formula	space group	theory	static dielectric constant
triclinic AsO(SO4)	P-1, no. 2	ML-r²SCAN	13.6
Ba3AlHSe4	Pnma	ML-r²SCAN	12.7